Surrogate-model predictions

We ran estimated HSE on interstitial C next to interstitial Cr in beta-Ga2O3 (space group C2/m) and found that its binding energy (energy released on pairing) for C$_{\mathrm{i}}^{×}$ + Cr$_{\mathrm{i}}^{×}$ -> (C$_{\mathrm{i}}$–Cr$_{\mathrm{i}}$)$^{×}$ is 1.09 eV.